About these data: all values are estimated by a machine-learned model of the named method and are neither calculated nor measured. Some random noise has been added.

For an overlayer of TiAl(101) on TiSi-terminated Mn5Si3-structured Ti₅Si₃(0001) with a sheet density of 3.1e14 Cl atoms per cm² at the buried interface (remark: this method has passed no lab check, and failed one on pairs that react), the ML-r²SCAN+rVV10 impurity-modified work of separation is 1.2 J/m2.
The ML-HSE06 prediction for the binding energy (positive if they attract) (between neutral defects) of a Sb–Cu defect pair (SbO–CuGa) in beta-Ga₂O₃ (C2/m) is about 2.57 eV.
In the case of Al at a site normally held by Si at the buried interface of Zr₅Pb₃ (relaxed from COD 1522609)-covered Si(100) (remark: an idealized interface), the best-site segregation energy (interface minus semiconductor interior) from ML-r²SCAN is -1.5 eV.
For Ru(0001) on rutile-structured RuO₂(110) with 2/3 ML of F trapped beneath the film (remark: not checked against measurements), ML-r²SCAN gives the relaxed work of separation (impurity left on the energetically preferred surface) as 0.5 J/m2.
Method: ML-r²SCAN; property: relaxed work of separation (impurity left on the energetically preferred surface); structure: Sb(0001) in contact with CuAl2-structured Ta₂Si(101) across an interface containing 3.1e14 H atoms per square centimetre (remark: not checked against measurements); value: 1.3 J/m2.
Based on ML-HSE06, the interstitial trapping energy (energy before capture minus energy after, neutral charge states throughout) for an extra Au atom between lattice sites added to the vacancy-centred Mg4V cluster in diamond cubic Si is estimated at 4.14 eV.
According to ML-r²SCAN, the segregation energy (energy change on moving the dopant from inside the semiconductor to its most stable interface site) for As occupying one Si site at the interface that Si(110) forms with Ga (remark: an idealized interface) equals -0.9 eV.
The ML-r²SCAN number for the best-site segregation energy of Mg on a host lattice site at the interface of Si(100) with an overlayer of Ga₀.₉Al₀.₁O₁.₅ (remark: an idealized interface; a learned potential made the glass) is about -0.3 eV.
The work of separation that ML-r²SCAN+rVV10 assigns to the Cd(0001)/TiO2-terminated cubic perovskite-structured BaTiO₃(001) stack with H at a coverage of 0.92 ML between the layers (remark: this method failed a lab check: a work of adhesion's change between two substrates) is about 0.43 J/m2.
For the Ag_i defect trapped by a vacancy with three Se on neighbouring lattice sites in diamond cubic Si (Fd-3m), ML-HSE06 gives the incremental binding energy (separate cluster and interstitial minus the combined complex, all neutral) as about 3.09 eV.
Next is the nearest-neighbour configuration of an adsorbed S atom and C substituting for Se in monolayer WSe₂ (remark: all defects neutral), where ML-HSE06 puts the pair binding energy at 2.2 eV.
Within ML-HSE06, the binding energy (energy cost of separating the pair) for neutral defects for Al on Ge's site next to interstitial Fe in diamond-cubic Ge (Fd-3m) comes to 1.4 eV.
We report the ML-r²SCAN+rVV10 work of separation for Cr(110) bonded to Ti-terminated Mn5Si3-structured Ti₅Si₃(0001) with H impurities at 1.2e15 cm⁻² in between (remark: this method has passed no lab check, and failed one on pairs that react) as 2.0 J/m2.
The ML-HSE06 data give the binding energy (positive if they attract) (between neutral defects) for the P-Ti pair (P<sub>O</sub>–Ti<sub>i</sub>) in zircon-type ZrSiO<sub>4</sub> as 4.6 eV.
What does ML-HSE06 give for the total cluster binding energy of the In2Zn2V cluster in Ge (remark: all defects neutral)? 4.3 eV.
The table lists the ML-HSE06 complex binding energy (> 0 is attractive) for neutral defects for Bi on O's site next to interstitial H in ceria (CeO2) (Fm-3m) as 1.6 eV.
In the ML-r²SCAN description of interstitial W at the interface between ZrNi₂Si₂ and Si(100) (remark: an idealized interface), the segregation energy (best interface site versus semiconductor bulk, negative values favour pile-up) is -2.04 eV.
